Surrogate-model predictions

Formula & Theory & Remark & Work of separation W$_{sep}$ [J/m2] \\
\hline
TaNi$_{2}$(001) [I4/mmm]/tantalum diantimonide (20$\bar{1}$) [C2/m] & ML-r2SCAN+rVV10 & - & 2.9 \\
niobium gallium carbide (0001) [P6$_{3}$/mmc]/praseodymium oxybromide (001) [P4/nmm] & ML-r2SCAN+rVV10 & this method failed a lab check: work of separation & 0.82 \\
dicobalt boride (110) [I4/mcm]/dimolybdenum nitride (101) [I4$_{1}$/amd] & ML-r2SCAN+rVV10 & - & 5.19 \\
diniobium carbide (011) [Pnma]/VIr$_{3}$(110) [Pm$\bar{3}$m] & ML-r2SCAN+rVV10 & - & 3.98 \\
Fm-3m Na2Te(111) on P42/nmc ZrO2(100) & ML-r2SCAN+rVV10 & - & 0.61 \\
scandium trialuminide (100) [Pm$\bar{3}$m]/tantalum nitride (10$\bar{1}$0) [P$\bar{6}$m2] & ML-r2SCAN+rVV10 & - & 3 \\
I4/mcm Ir3Si(001) on P6/mmm YCu5(10-10) & ML-r2SCAN+rVV10 & - & 4.38 \\
titanium(0001) [P6$_{3}$/mmc]/NdZn(111) [Pm$\bar{3}$m] & ML-r2SCAN+rVV10 & - & 3.03 \\
nickel(111) [Fm$\bar{3}$m]/V$_{3}$B$_{4}$(001) [Immm] & ML-r2SCAN+rVV10 & - & 4.97 \\
dicobalt boride (110) [I4/mcm]/magnesium tungstate (11$\bar{1}$) [P2/c] & ML-r2SCAN+rVV10 & this method failed a lab check: work of separation & 1.62 \\
rhodium(100) [Fm$\bar{3}$m]/palladium monosilicide (111) [Pnma] & ML-r2SCAN+rVV10 & - & 4.89 \\
boron phosphide (100) [F$\bar{4}$3m]/RbPrSe$_{2}$(0001) [R$\bar{3}$m] & ML-r2SCAN+rVV10 & - & 0.49 \\
YbIn(110) [Pm$\bar{3}$m]/HoRh(110) [Pm$\bar{3}$m] & ML-r2SCAN+rVV10 & - & 2.18 \\
Pm-3m HfIr3(110) on I4/mcm Ir3Si(110) & ML-r2SCAN+rVV10 & - & 5.31 \\
TmIn$_{3}$(100) [Pm$\bar{3}$m]/Ti$_{2}$GaN(10$\bar{1}$1) [P6$_{3}$/mmc] & ML-r2SCAN+rVV10 & - & 2.24 \\
arsenic(0001) [R$\bar{3}$m]/iridium trifluoride (0001) [R$\bar{3}$c] & ML-r2SCAN+rVV10 & this method failed a lab check: work of separation & 1.3 \\